However they are worded, all statements below give machine-learned estimates of the named method's results, not calculations or measurements. Some random noise has been added.

Property: binding energy (positive if they attract) (between neutral defects); system: an Au substitutional adjacent to an Ag substitutional in Ge (germanium); estimated DFT-HSE06 value: 0.5 eV.
For reference, the estimated DFT-HSE06 binding energy Eb for neutral pair from neutral constituents (energy cost of separating the pair) for an Ag_Si-Al_i pair in diamond cubic elemental silicon (Fd-3m) is 2.1 eV.
Applied to substitutional N at the buried interface of PdH (relaxed from COD 1539199)-covered Ge(110) (remark: an idealized interface), estimated DFT-r2SCAN gives the interface segregation energy as about -1.1 eV.
Within the estimated DFT-HSE06 approximation, the binding energy Eb for neutral defects (isolated defects minus complex) for Mg on Be's site next to Y on Be's site in wurtzite BeO (P63mc) takes the value about 0.7 eV.
If you need the relaxed separation work (lower of the values for leaving the impurity on the film or on the substrate) for a layer of Cd(0001) on a substrate of V-terminated aluminium diboride-structured VB$_2$(0001) with C at a dose of 3.7e14 cm^-2 sandwiched between them (remark: this method has passed no lab check, and failed one on pairs that react), estimated r2SCAN+rVV10 gives about 2.18 J/m2.
For the C-Cd pair (C_i–Cd_Ge) in zinc-blende GeSi (an ordered alloy), the binding energy of the complex (neutral pair from neutral constituents, energy released on pairing) expected from estimated DFT-HSE06 is 1.7 eV.
